Estimates for ideal, clean interfaces

| Compound | Functional | Remark | Work of separation [J/m²] |
|---|---|---|---|
| cubic Cs2SnCl6(110) on top of orthorhombic RbO(001) | ML-predicted r2SCAN+rVV10 | - | 0.22 |
| Fd-3m YNi2(111) on F-43m GaP(111)B | ML-predicted r2SCAN+rVV10 | this method failed a lab check: work of separation | 3.42 |
| hcp Er(0001) on top of rhombohedral BiI3(0001) | ML-predicted r2SCAN+rVV10 | this method failed a lab check: work of separation | 1.73 |
| trigonal IrGe4(10-10) on top of cubic CaS(100) | ML-predicted r2SCAN+rVV10 | this method failed a lab check: work of separation | 0.69 |
| P-6m2 NbN(10-10) on Fm-3m Al(111) | ML-predicted r2SCAN+rVV10 | - | 1.98 |
| WC-type ZrTe(10-10) on top of tetragonal CoSn2(101) | ML-predicted r2SCAN+rVV10 | - | 0.46 |
| Pm-3m TiRu(111) on Pm-3m Fe4N(110) | ML-predicted r2SCAN+rVV10 | - | 4.58 |
| cubic ScPt(110) on top of hexagonal Sr(10-10) | ML-predicted r2SCAN+rVV10 | - | 1.44 |